Values estimated by a neural network for possibly hypothetical materials.

* amorphous C70Ta30: ML-r2SCAN (remark: a learned potential made the glass) mean coordination 7.2